Machine-learning estimates, not calculations

When nitrogen-site phosphorus neighboring the vanadium interstitial in hexagonal BN is calculated with estimated HSE06, the association energy ((P_N-vanadium_i)^• formed from P_N^× + vanadium_i^•, energy cost of separating the pair) is 1.07 eV. We ran ML-predicted HSE06 on the beryllium interstitial neighboring the beryllium interstitial in wurtzite GaN [P6_3mc, hexagonal] and found that its association energy ((Be_i-Be_i)^•• formed from Be_i^•• + Be_i^•• + 2 e⁻, energy cost of separating the pair) is -0.2 eV. When the lithium interstitial neighboring interstitial oxygen in baddeleyite (ZrO2) is calculated with ML-HSE06, the association energy ((Li_i-O_i)^• formed from Li_i^• + O_i^×, energy cost of separating the pair) is 0.2 eV. We ran estimated HSE06 on Pt on Si's site next to interstitial Cu in diamond cubic Si [Fd-3m] and found that its association energy ((Pt_Si-Cu_i)′ formed from Pt_Si′ + Cu_i^×, energy cost of separating the pair) is 1.05 eV. When Ti on W's site next to interstitial Ni in 2H-WSe2 [P63/mmc] is calculated with estimated HSE06, the association energy (E_F = E_v + E_g/2, energy cost of separating the pair) is 1.03 eV. When hafnium-site iron neighboring the cobalt interstitial in polar orthorhombic HfO2 [Pca2_1, orthorhombic] is calculated with estimated HSE06, the association energy ((Fe_Hf-Co_i)′′ formed from Fe_Hf′′ + Co_i^×, energy cost of separating the pair) is 0.73 eV. When Ba on Si's site next to Ga on O's site in alpha-quartz SiO2 [P3221] is calculated with estimated HSE06, the association energy ((Ba_Si-Ga_O)^•• formed from Ba_Si^× + Ga_O^••, energy cost of separating the pair) is 7.1 eV. We ran ML-estimated HSE06 on carbon-site fluorine neighboring silicon-site tellurium in 4H-SiC [P6_3mc, hexagonal] and found that its association energy ((F_C-Te_Si)^••• formed from F_C^• + Te_Si^••, energy cost of separating the pair) is 0.71 eV. We ran surrogate HSE06 on tin-site aluminum neighboring oxygen-site tellurium in cassiterite (SnO2) and found that its association energy ((Al_Sn-Te_O)^• formed from Al_Sn′ + Te_O^••, energy cost of separating the pair) is 1.95 eV. When the hydrogen interstitial neighboring the nitrogen interstitial in alpha-CaF2 is calculated with ML-HSE06, the association energy (neutral defects, energy cost of separating the pair) is 4.05 eV. When As on N's site next to C on N's site in wurtzite AlN [P63mc] is calculated with ML-HSE06, the association energy ((As_N-C_N)^••• formed from As_N^•• + C_N^•, energy cost of separating the pair) is 1.74 eV. We ran ML-estimated HSE06 on cerium-site scandium neighboring the chlorine interstitial in fluorite CeO2 and found that its association energy ((Sc_Ce-Cl_i)^× formed from Sc_Ce′ + Cl_i^•, energy cost of separating the pair) is 0.96 eV. We ran ML-HSE06 on interstitial K next to interstitial N in cubic Y2O3 [Ia-3] and found that its association energy (neutral defects, energy cost of separating the pair) is 3.42 eV. When Al on Ga's site next to interstitial H in zinc-blende GaAs [F-43m] is calculated with surrogate HSE06, the association energy ((Al_Ga-H_i)^• formed from Al_Ga^× + H_i^•, energy cost of separating the pair) is 0.08 eV. We ran ML-estimated HSE06 on C on S's site next to interstitial Mn in 2H-WS2 [P63/mmc] and found that its association energy (neutral defects, energy cost of separating the pair) is 2.9 eV. When oxygen-site fluorine neighboring oxygen-site sulfur in bixbyite In2O3 [Ia-3, cubic] is calculated with estimated HSE06, the association energy (E_F = E_v + E_g/2, energy cost of separating the pair) is -0.3 eV. We ran surrogate HSE06 on B on In's site next to interstitial Li in zinc-blende InP [F-43m] and found that its association energy (E_F = E_v + E_g/2, energy cost of separating the pair) is 0.02 eV. We ran ML-predicted HSE06 on the iron interstitial neighboring the hydrogen interstitial in corundum (Al2O3) and found that its association energy ((Fe_i-H_i)^• formed from Fe_i^× + H_i^•, energy cost of separating the pair) is 1.15 eV. We ran ML-HSE06 on arsenic-site phosphorus neighboring a gallium vacancy in CuAu-I ordered In0.5Ga0.5As (an ordered alloy) and found that its association energy ((P_As-V_Ga)′ formed from P_As^× + V_Ga′, energy cost of separating the pair) is 0.29 eV. When tin-site cadmium neighboring the nitrogen interstitial in α-SnO [P4/nmm, tetragonal] is calculated with estimated HSE06, the association energy (n-type limit, E_F = E_c, energy cost of separating the pair) is 0.38 eV. We ran ML-estimated HSE06 on I on Te's site next to interstitial N in zinc-blende CdTe [F-43m] and found that its association energy ((I_Te-N_i)^•• formed from I_Te^• + N_i^•, energy cost of separating the pair) is -0.11 eV. When silicon-site calcium neighboring the copper interstitial in sinoite (Si2N2O) is calculated with ML-HSE06, the association energy ((Ca_Si-Cu_i)′ formed from Ca_Si′′ + Cu_i^•, energy cost of separating the pair) is 2.29 eV. When La on Si's site next to interstitial Na in β-Si3N4 [P63/m] is calculated with estimated HSE06, the association energy (neutral defects, energy cost of separating the pair) is 5.02 eV. When P on Ti's site next to interstitial Co in rutile TiO2 [P42/mnm] is calculated with ML-HSE06, the association energy (neutral defects, energy cost of separating the pair) is 0.64 eV.